Formula, Functional, Remark, Electron barrier [eV]
PtPb₄ on AlN (101̄0), ML-r2SCAN with HSE06 band edges, this method failed a lab check, 2.96
AuCu on N-terminated diamond (111), ML-r2SCAN with HSE06 band edges, this method failed a lab check, 0.69
Ti₂Pd on diamond (001), ML-r2SCAN with HSE06 band edges, this method failed a lab check, 3.69
Pt3Si on AlGaAs2(001), ML-r2SCAN with HSE06 band edges, this method failed a lab check, 0.98
RhBi2 on SiGe(110), ML-r2SCAN with HSE06 band edges, this method failed a lab check, 0.76
LaZn4 on CdSe(000-1), ML-r2SCAN with HSE06 band edges, this method failed a lab check, -0.17
WB₂ on AlGaAs₂ (001), ML-r2SCAN with HSE06 band edges, this method failed a lab check, 0.79
ZrGa2 on c-BN(110), ML-r2SCAN with HSE06 band edges, this method failed a lab check, 2.89